A fitted model's guesses for known or invented materials (not simulated directly):

## melt-quenched amorphous silicon germanium oxide (Si0.81Ge0.19O2)
ML-r2SCAN with HSE06's shift results
remark: a learned potential made the glass; this method failed a lab check
estimated optical band gap (Tauc): 6.2 eV

## tetragonal CuGaSe2(101) with an orthorhombic GeSe(100) overlayer
ML-r2SCAN+rVV10 results
remark: this method failed a lab check
work of separation: 0.3 J m-2

## Ca4Hf4Re3B9Os4 in P4/nmm, (102) surface
ML-DFT (r2SCAN) results
WF: 3.7 eV

## SrCa3Zn in P21/m
ML-DFT (r2SCAN) results
formation energy: 0.0 eV/atom

## Ba2TeO5 in C2
ML-DFT (r2SCAN) results
G-modulus: 30 GPa

## RbNaNiAs2 in P21
ML-r2SCAN+rVV10 results
formation energy: -0.5 eV/atom

## PdSn3/InGaP2(001) interface
ML-r2SCAN with HSE06 band edges results
remark: this method failed a lab check
Schottky barrier height for electrons: 0.9 eV

## Al3Sc(111) on KBr(001) (rock salt structure)
ML-r2SCAN+rVV10 with HSE06 band edges results
Schottky barrier height for electrons: 2.3 eV

## mäkinenite (NiSe)
ML-DFT (r2SCAN) results
bulk elastic modulus: 100 GPa

## Y4NiN3 in Cmcm
ML-DFT (r2SCAN) results
G-modulus: 88 GPa

## Cmcm ZrGe2(001) on P-3m1 Mg3Nb6O11(0001)
ML-r2SCAN+rVV10 results
remark: this method failed a lab check
work of separation: 1.5 J m-2

## RbKLi2O2 in P4/nmm
ML-r2SCAN+rVV10 results
m_h*: 4 m₀

## monoclinic MoO2(10-1) on rhombohedral KErS2(10-14)
ML-r2SCAN+rVV10 with HSE06 band edges results
remark: this method failed a lab check; 4f levels left out
Schottky barrier height for electrons: 2.3 eV

## Zn15IrNi56 in Pc
ML-DFT (r2SCAN) results
estimated E_gap: 0.0 eV

## NaAu4Ga2 in P21/c
ML-r2SCAN+rVV10 results
estimated E_gap: 0.0 eV

## LiNiInF6 in P42nm, Vac_F defect
ML-r2SCAN with HSE06 band edges results
remark: further charges may be stable
(-/0) acceptor level above the valence band: 4.7 eV

## Sc6SiAl5 in Cmmm
ML-DFT (r2SCAN) results
bulk elastic modulus: 83 GPa

## Ru(10-11)/monolayer GeS junction
ML-r2SCAN+rVV10 with HSE06 band edges results
remark: this method failed a lab check
Schottky barrier height for electrons: 0.8 eV

## TaCr2/Ge(111) interface
ML-DFT (r2SCAN) results
interface energy: 0.9 J m-2

## Tl3ZnF5 in I4/mcm
ML-DFT (r2SCAN) results
conduction-band effective mass: 0.7 m₀

## MgIn2VO6 in P1
ML-r2SCAN and HSE06 results
high-frequency dielectric constant: 4.5

## interface of GaP with GaAs0.125P0.625Sb0.25, coherently strained to (001)-oriented InAs
ML-HSE06 with spin–orbit coupling results
remark: this method failed a lab check
band offset CBM(second layer) − CBM(first layer): 0.2 eV

## melt-quenched amorphous Si-Ti-O-N (cation ratio Si:Ti = 90:10, N/(N+O) = 0.72)
ML-DFT (r2SCAN) results
remark: a learned potential made the glass
zero-frequency dielectric constant: 9

## tetragonal SnO2(100) with a rhombohedral PtCoO2(0001) overlayer
ML-r2SCAN+rVV10 results
remark: this method failed a lab check
work of separation: 3.3 J m-2